Ba$_3$ZnGe$_2$ in Pbcm was studied in ML-r²SCAN+rVV10, where its electron effective mass m* equals 0.74 m₀.
Within ML-r²SCAN, ZnGaON in Pca2$_1$ is found to have an electron effective mass m* of 0.206 m₀.
Within ML-r²SCAN, Fr3Rb2Ge4F21 in P21/c is found to have an electron effective mass m* of 0.60 m₀.
Within ML-r²SCAN+U, Li$_2$VSi$_2$MoO$_9$ in Pbcn is found to have an electron effective mass m* of 11.9 m₀.
Within ML-r²SCAN, Tl$_2$SrO$_4$ in P2$_1$ is found to have an electron effective mass m* of 0.274 m₀.
Within ML-r²SCAN, V$_3$S$_5$ in P1 is found to have an electron effective mass m* of 3.5 m₀.
Sc3Ag3Sb4 in I-43d was studied in ML-r²SCAN, where its electron effective mass m* equals 0.46 m₀.
Within ML-r²SCAN, KNaP$_8$N$_{14}$ in Pnma is found to have an electron effective mass m* of 0.98 m₀.
Within ML-r²SCAN, YW$_3$Se$_6$ in P6$_3$/mcm is found to have an electron effective mass m* of 0.99 m₀.
Within ML-r²SCAN, Ra(BF4)Cl in Pmn21 is found to have an electron effective mass m* of 0.49 m₀.
Within ML-r²SCAN+rVV10, C$_{21}$H$_{17}$ClFN$_3$O$_2$ in P1 is found to have an electron effective mass m* of 8.2 m₀.
Within ML-r²SCAN+rVV10, without spin-orbit coupling, over all directions, Tl2Te3 in Imm2 is found to have an electron effective mass m* of 0.232 m₀.
SrInTlS4 in Cmcm was studied in ML-r²SCAN+rVV10, where its electron effective mass m* equals 0.28 m₀.
Within ML-r²SCAN, Sr$_2$CuInO$_4$ in P2$_1$/c is found to have an electron effective mass m* of 0.50 m₀.
Within ML-r²SCAN, Te$_3$W$_2$Au$_{10}$O$_{30}$ in Pc is found to have an electron effective mass m* of 1.06 m₀.
Within ML-r²SCAN+rVV10, Ni$_2$ZnO$_2$Cl$_2$ in I4/mmm is found to have an electron effective mass m* of 1.88 m₀.